ML estimates (not first-principles results):

Compound & Space group & System & Method & Remark & Result \\
\hline
Ni3Si on GaN(000-1) & - & - & ML-r2SCAN & - & interface energy 1.9 J/m² \\
YRhGe$_{2}$ & P2$_{1}$/m & germanium diffusing interstitially, path: the easiest & ML-r2SCAN on a learned potential's paths & - & migration barrier 0.4 eV \\
amorphous As4Se70Te26 & - & - & ML-r2SCAN & a learned potential made the glass & static dielectric constant 16 \\
IrZn deposited on amorphous Al$_{2}$O$_{3}$ & - & - & ML-r2SCAN & a learned potential made the glass; this method failed a lab check & effective work function 4.1 eV \\
huntite (CaMg$_{3}$(CO$_{3}$)$_{4}$) & - & interstitial hydrogen atom (H$_\text{i}$), in the growth that favours it most & ML-r2SCAN with HSE06 band edges & further charges may be stable & formation energy with Fermi level in mid gap 1.9 eV \\
SnW$_{2}$O$_{8}$ & P-31c & - & ML-HSE06 & - & electronic permittivity 3.3 \\
Ca$_{7}$Al$_{8}$SnO$_{8}$N$_{8}$ & P1 & - & ML-HSE06 & - & energy of formation -2.0 eV/atom \\
SiBZrO$_{x}$N$_{y}$ glass (Si:B:Zr = 63:29:8, O:N = 45:55) & - & - & ML-r2SCAN+rVV10 & a learned potential made the glass & density 2.8 g/cm³ \\
Ta$_{4}$NbZn$_{6}$Cu$_{2}$ & Pm & - & ML-r2SCAN & - & shear modulus 83 GPa \\
CuAl2AsS4 & I-42m & Cu and Al on each other's sites, charge: 0 & ML-r2SCAN+rVV10 & - & energy to exchange two nearby atoms 0.8 eV \\
Al$_{0.56}$Si$_{0.34}$Sc$_{0.1}$O$_{1.67}$ glass & - & - & an ML model of a learned potential & - & density 2.7 g/cm³ \\
amorphous Ga33S39Te28 & - & - & ML-r2SCAN+rVV10 & a learned potential made the glass & density 4.3 g/cm³ \\
Sc$_{6}$TeSe$_{5}$ & C2/m & - & ML-r2SCAN+D4 & - & bulk modulus 83 GPa \\
Ca$_{2}$Y$_{2}$O$_{5}$ & C2/c & - & ML-r2SCAN+rVV10 & - & bulk modulus 125 GPa \\
NiAl$_{2}$S$_{4}$ & P-3m1 & - & ML-r2SCAN+rVV10 & without LO-TO splitting & top optical phonon 574 cm-1 \\
BaLu$_{2}$Co$_{2}$ThO$_{8}$ & P4/mmm & (102) facet & ML-r2SCAN & - & ionization energy 3.9 eV \\
Cu$_{3}$TiTe$_{3}$Se & R3m & (11-20) facet & ML-r2SCAN & - & work function 5.0 eV \\
BaF$_{2}$(111) covered by Mg(0001) & - & - & ML-r2SCAN+rVV10 & this method failed a lab check & work of separation 0.4 J/m² \\
TaNb$_{2}$Te$_{5}$ & P6$_{3}$/mmc & - & ML-r2SCAN+rVV10 & - & estimated band gap 0.0 eV \\
Ba$_{0.75}$Te$_{0.25}$O$_{1.25}$ glass & - & - & ML-r2SCAN+rVV10 & a learned potential made the glass & Young's modulus 36 GPa \\
C$_{24}$H$_{10}$Cr$_{2}$F$_{4}$O$_{10}$As$_{2}$ & P-1 & - & ML-r2SCAN+rVV10 & - & mean electron mass 8 m_e \\
amorphous Tm$_{0.7}$Sn$_{0.3}$O$_{1.65}$/GaN & - & - & ML-r2SCAN with hybrid band edges & a learned potential made the glass; this method failed a lab check; 4f levels left out & electron barrier 0.3 eV \\
AlN(000-1) covered by YGe & - & - & ML-r2SCAN with HSE06 band edges & this method failed a lab check & electron barrier 2.6 eV \\
wurtz-stannite Cu$_{2}$HgSiS$_{4}$ & - & nitrogen at the sulfur position (N$_\text{S}$) & ML-r2SCAN with HSE06 band edges & further charges may be stable & transition level above valence band (0/-1) 0.5 eV \\